Surrogate-model predictions

Within surrogate r2SCAN+rVV10, Bi(0001) on LaInO3(001) (orthorhombic perovskite structure) (remark: this method failed a lab check: a work of adhesion's change between two substrates) is found to have a W_sep of 0.5 J/m^2. cubic CoSi2(110) grown on tetragonal Gd2BiO2(103) was studied in surrogate r2SCAN+rVV10, where its W_sep equals 1.6 J/m^2. cubic Co(110) grown on orthorhombic FeAl3Si2(110) was studied in surrogate r2SCAN+rVV10, where its W_sep equals 3.9 J/m^2. Within surrogate r2SCAN+rVV10, cubic Nb(110) grown on orthorhombic NiSi(001) is found to have a W_sep of 4.1 J/m^2. Within surrogate r2SCAN+rVV10, Fm-3m Yb(111) on Pm-3n Nb3Au(111) is found to have a W_sep of 2.7 J/m^2. Within surrogate r2SCAN+rVV10, hexagonal Be(10-10) grown on cubic NdPdBi(110) (remark: this method failed a lab check: work of separation) is found to have a W_sep of 2 J/m^2. P6/mmm YGa2(10-11) on P4/mmm MnPt(110) was studied in surrogate r2SCAN+rVV10, where its W_sep equals 3.2 J/m^2. cubic HfW2(111) grown on orthorhombic LiC(011) was studied in surrogate r2SCAN+rVV10 (remark: this method failed a lab check: work of separation), where its W_sep equals 2.3 J/m^2.